Read every value below as a machine-learned estimate of what the stated method would give, not as a calculation or measurement. Some random noise has been added.

This section concerns the NiAl(110)/Mo5Si3(101) (W5Si3 structure) junction incorporating 9.6 atoms/nm² of S (remark: not checked against measurements), whose relaxed work of separation (impurity left on the energetically preferred surface) in surrogate r2SCAN is about 1.3 J/m².
If surrogate r2SCAN is used for a single Fe interstitial at an interface site in the amorphous TaYO4/Si(001) stack (remark: an idealized interface; a learned potential made the glass), the resulting segregation energy is -0.52 eV.
For the work of separation (relaxed separated slabs minus the joined interface, per unit area, with the impurity on its preferred side) for B-ended aluminium diboride-type TiB2(0001) covered first with 1.3e15 atoms/cm² of Mg and then with Pt(111) (remark: this method has passed no lab check, and failed one on pairs that react), the surrogate r2SCAN+rVV10 value is about 5.10 J/m².
Estimated interfacial segregation energy (energy at the preferred interface site, taking the semiconductor interior as zero) for the Ni_i defect at the interface of V3Ge on Si(110) (remark: an idealized interface) (surrogate r2SCAN): -1.8 eV.
In the case of a substitutional Li atom directly beside the Pd-on-Si substitution in Si (Fd-3m) (remark: all defects neutral), the binding energy from surrogate HSE06 is 1.88 eV.
In the case of Au(001) in contact with MoB2(10-14) (rhombohedral MoB2 structure) across an interface containing C at an areal density of 14.3 nm^-2 (remark: this method has passed no lab check, and failed one on pairs that react), the relaxed work of adhesion from surrogate r2SCAN+rVV10 is 0.6 J/m2.
[surrogate r2SCAN] The relaxed adhesion energy (work per area to split the interface, minimized over which surface keeps the impurity) for Al(111)/Nb-ended aluminium diboride-type NbB2(0001) with O impurities at 1.0e15 cm⁻² between film and substrate (remark: not checked against measurements) is 1.9 J/m2.
Surrogate r2SCAN puts the segregation energy (dopant energy at the best interface site minus that inside the semiconductor) for the N_i defect at the interface of Na (bcc) on SiGe(001) (remark: an idealized interface) at about -1.72 eV.
Result for the Ag_i defect adjacent to an extra Li atom between lattice sites in β-Ga2O3 (remark: all defects neutral), surrogate HSE06 level, defect-defect binding energy: 0.34 eV.
For interstitial Hf immediately neighbouring a single Bi atom replacing Sn in litharge-type SnO, the binding energy (cost of moving the two defects far apart, all species neutral) expected from surrogate HSE06 is about 1.12 eV.
The entry for Na(110) on bixbyite-type Sc2O3(110) with 6.6 Cl atoms per square nanometre between them (remark: this method failed a lab check: a work of adhesion's change between two substrates) records the surrogate r2SCAN+rVV10 relaxed separation energy per unit area as about 1.1 J/m².
The short answer is that the surrogate r2SCAN+rVV10 relaxed work of adhesion for the La(001)/B-ended aluminium diboride-type TiB2(0001) stack with Ti at a dose of 5.3e14 cm^-2 between the layers (remark: this method has passed no lab check, and failed one on pairs that react) is 4.14 J/m².
Result for HfO2 (P21/c) containing F at a site normally held by O and substitutional Si on the O site as nearest neighbours (remark: all defects neutral), surrogate HSE06 level, defect-pair binding energy: about 1.7 eV.
Here the pair binding energy for the 1NN complex of interstitial Ru with a single S atom replacing N in AlN (P63mc) (remark: all defects neutral) is given by surrogate HSE06 as 0.4 eV.
The entry for a single C interstitial bound to a monovacancy with three In substituted in its first shell in Si records the surrogate HSE06 trap binding energy (last interstitial only, all species neutral, positive if trapped) as 3.6 eV.
Note on interstitial Ti immediately neighbouring H occupying one As site in zinc-blende AlAs: neutral-pair binding energy with surrogate HSE06 is 1.9 eV.
